Surrogate-model predictions

cubic CsPbCl₃(110) on rhombohedral KNdTe₂(101̄4) | ML-r2SCAN+rVV10 | separation work: 0.4 J m-2
Rh(111)/NaCl(110) | ML-r2SCAN+rVV10 (remark: this method failed a lab check: a work of adhesion's change between two substrates) | ideal work of separation (W_sep): 0.61 J m-2
orthorhombic Nb₂B₃(010) on cubic AuZn(100) | ML-r2SCAN+rVV10 | separation work: 4.22 J m-2
tetragonal ZrSiSe(001) on cubic KI(100) | ML-r2SCAN+rVV10 (remark: this method failed a lab check: work of separation) | separation work: 0.27 J m-2
cubic PtIn₂(110) on monoclinic TaTe₂(201̄) | ML-r2SCAN+rVV10 | separation work: 0.79 J m-2
Pa-3 PdSb2(110) on P-6m2 MoP(10-10) | ML-r2SCAN+rVV10 | separation work: 1.68 J m-2
hexagonal Hf₅Si₃(101̄0) on cubic ScB₁₂(100) | ML-r2SCAN+rVV10 | separation work: 4.62 J m-2
Ti(0001)/YB-ended YB₂(112̄1) | ML-r2SCAN+rVV10 (remark: this method has passed no lab check, and failed one on pairs that react) | ideal work of separation (W_sep): 4 J m-2